La in Fm-3m, dilute Ti solute; ML-r²SCAN; enthalpy of solution from the pure element 0.9 eV